# Approximate values from a learned model for materials that may not exist (not calculations)

| Compound | Symmetry | System | Method | Remark | Result |
|---|---|---|---|---|---|
| Ir3Cd on an amorphous alumina substrate | - | - | ML-r²SCAN | a learned potential made the glass; this method failed a lab check | Φm,eff 4.29 eV |
| amorphous Sr0.8Fe0.2O1.1 on germanium | - | - | ML-r²SCAN with hybrid band edges | a learned potential made the glass; this method failed a lab check | band offset CBM(Sr0.8Fe0.2O1.1) − CBM(Ge) 1.96 eV |
| monoclinic Mo2Se3S4 | C2, No. 5 | for T = 300 K | ML-r²SCAN+rVV10 | - | κ_lat without phonon-isotope scattering 13.7 W m-1 K-1 |
| monoclinic Au3SnAs3 | Cm, No. 8 | - | ML-HSE06 | - | estimated energy gap 0.00 eV |